We used a machine-learned model to estimate what the named method would give for every value below; these are not calculations or measurements. Some random noise has been added.

With the ML-estimated r2SCAN functional, the dopant segregation energy for one F atom in an interstitial position at the LaSe/SiGe(001) interface (remark: an idealized interface) works out to -2.6 eV.
In ML-estimated r2SCAN, the interfacial segregation energy associated with a single Ru interstitial at the boundary between Si(001) and a film of Lu5Si3 (remark: an idealized interface) is -2.6 eV.
The ML-estimated r2SCAN data give the segregation energy (best interface site versus semiconductor bulk, negative values favour pile-up) for substitutional Ga on the Si site at the Ni2B (relaxed from COD 1511265)/Si(111) interface (remark: an idealized interface) as -0.7 eV.
Question: For the NiGe/Si(001) interface with an extra N atom between lattice sites (remark: an idealized interface), what is the best-site segregation energy (interface minus semiconductor interior) in ML-estimated r2SCAN? Answer: about -1.32 eV.
The value we adopt for the ML-estimated r2SCAN dopant segregation energy (positive if the dopant prefers the semiconductor interior to every interface site) of a single Nb interstitial at the Ca5Si3/Ge(111) interface (remark: an idealized interface) is -0.8 eV.
Evaluating the segregation energy (dopant energy at the best interface site minus that inside the semiconductor) for substitutional In in the interfacial region of AgZn/Si(111) (remark: an idealized interface) with ML-estimated r2SCAN gives about -1.4 eV.
Entry for Bi at a site normally held by Si at the interface of Si(001) with an overlayer of NbGe2 (CrSi2 type) (remark: an idealized interface): ML-estimated r2SCAN interfacial segregation energy (energy at the preferred interface site, taking the semiconductor interior as zero) = -1.4 eV.
Within the ML-estimated r2SCAN approximation, the interface segregation energy (referenced to the dopant inside the semiconductor, negative if the best interface site attracts it) for an interface between Ta5Si3 (relaxed from COD 1528331) and Si(111) containing one Mg atom in place of a host Si atom (remark: an idealized interface) takes the value -2.6 eV.
The interface segregation energy for the TiSi/SiGe(110) heterointerface hosting a single Se atom replacing Si (remark: an idealized interface), according to ML-estimated r2SCAN, is about -3.0 eV.
